Neural-network predictions for possibly hypothetical materials (not calculations):

Compound	Space group	Case	Functional	Ionization energy [eV]
Sr3Si4Te4S7	P4_2/nmc, tetragonal	(110) slab, from the bulk band edges	ML-HSE06	5.64
C32H36FeN4	P-1, triclinic	(010) slab, from the bulk band edges	ML-HSE06	4.88
Na2Al(SO4)2·6H2O	P2_1/c, monoclinic	(10-2) slab, from the bulk band edges	ML-HSE06	7.71
Ru2Cs4OCl10	I4/mmm, tetragonal	(301) slab, from the bulk band edges	ML-HSE06	6.17
CuSr4O5	P4_2/mmc, tetragonal	(111) slab, from the bulk band edges	ML-r2SCAN	3.29
Mn2Li4Si3O10	C2/c, monoclinic	(110) slab, from the bulk band edges	ML-r2SCAN+U	5.05
RuCdBr6	P-1, triclinic	(10-1) slab, from the bulk band edges	ML-r2SCAN	6.35
TcSO6F	P21/c	(100) surface, from the bulk band edges	ML-r2SCAN	9.12
Zr2ThO6	C2/c, monoclinic	(31-1) slab, from the bulk band edges	ML-r2SCAN	6.93
NiPdF6	R-3	(10-11) surface, from the bulk band edges	ML-HSE06	10.83
MgNb2O11P2	C2/c, monoclinic	(010) slab, from the bulk band edges	ML-r2SCAN	8.53
EuGe(PO4)2	C2	(110) surface, from the bulk band edges	ML-r2SCAN	4.33
Cr2Mn3Si2P2O19	Cm, monoclinic	(010) slab, from the bulk band edges	ML-HSE06	8.59
Mo2CsO2Cl7	C2/c, monoclinic	(11-1) slab, from the bulk band edges	ML-HSE06	7.61
ZnBa2F8	C2/m, monoclinic	(010) slab, from the bulk band edges	ML-r2SCAN	7.54
MnCaSe2	P-3m1, trigonal	(0001) slab, from the bulk band edges	ML-r2SCAN	5.88
Ba5V3S12F	P63/m	(0001) surface, from the bulk band edges	ML-HSE06	5.58
SrMn2As2	I4/mmm	(101) surface, from the bulk band edges	ML-HSE06	4.75
BaSnF6 (barium hexafluorostannate)	Fm-3m, cubic	(110) slab, from the bulk band edges	ML-HSE06	10.98
Cs2RbCo(CN)6	P21/c	(001) surface, from the bulk band edges	ML-HSE06	7.93
AlLaBaSi3S11	P222_1, orthorhombic	(100) slab, from the bulk band edges	ML-r2SCAN+rVV10	6.12
P2Te2Se	R-3m, rhombohedral	(01-18) slab, from the bulk band edges	ML-HSE06	5.01
InIr2Nb2Sb	I-42d, tetragonal	(101) slab, from the bulk band edges	ML-HSE06	4.49
CdP2	P43212	(101) surface, from the bulk band edges	ML-r2SCAN	5.20